formula, functional, remark, φBn [eV]
ML germanium monosulfide/palladium(111), ML-r2SCAN+rVV10 with HSE06 band edges, this method failed a lab check, 1.1
ML hafnium diselenide/tantalum(110), ML-r2SCAN+rVV10 with HSE06 band edges, this method failed a lab check, 0.3
ML zirconium diselenide/titanium(10-11), ML-r2SCAN+rVV10 with HSE06 band edges, this method failed a lab check, 0.4
ML zirconium nitride chloride/CuZn(110), ML-r2SCAN+rVV10 with HSE06 band edges, this method failed a lab check, 0.3
ML tungsten diselenide/zinc(0001), ML-r2SCAN+rVV10 with HSE06 band edges, this method failed a lab check, 0.7
ML platinum ditelluride/1T-TaS2, ML-r2SCAN+rVV10 with HSE06 band edges, this method failed a lab check, 0.8
ML gallium(II) sulfide/lead(111), ML-r2SCAN+rVV10 with HSE06 band edges, this method failed a lab check, 0.5
ML MoSSe (S side down)/Ti2CCl2, ML-r2SCAN+rVV10 with HSE06 band edges, this method failed a lab check, 0.4
ML indium monoselenide/Ta2Se, ML-r2SCAN+rVV10 with HSE06 band edges, this method failed a lab check, 0.1
ML α-In2Se3 (tetrahedral indium down)/HfSiS, ML-r2SCAN+rVV10 with HSE06 band edges, this method failed a lab check, 0.7
ML bismuth oxybromide/yttrium(0001), ML-r2SCAN+rVV10 with HSE06 band edges, this method failed a lab check, -0.7
monolayer antimonene on Ga(010), ML-r2SCAN+rVV10 with HSE06 band edges, this method failed a lab check, 0.8
ML gallium selenide/HfSiS, ML-r2SCAN+rVV10 with HSE06 band edges, this method failed a lab check, 1.4
ML h-BN/yttrium(10-10), ML-r2SCAN+rVV10 with HSE06 band edges, this method failed a lab check, 1.4
ML antimonene/titanium(10-11), ML-r2SCAN+rVV10 with HSE06 band edges, this method failed a lab check, 1.0
ML zirconium nitride chloride/nickel disilicide (110), ML-r2SCAN+rVV10 with HSE06 band edges, this method failed a lab check, 0.3